# Properties predicted by machine learning (not simulated directly)

ML-r²SCAN run on Ca2Pb3O8 [C2/m], (100) surface plane finished: surface energy σ = 0.70 J m⁻²